{"compound": "Ca2U2Se3SO16", "space_group": "P-1", "system": "at 300 K", "method": "ML-r2SCAN+U", "median free path of the heat carriers [nm]": 9.9}